Calculated results with some random noise added

compound  case  functional  +1/-1 ionization level above the VBM [eV]
β-Ga2O3  H at an interstitial site adjacent to the O interstitial  approximate HSE06  2.31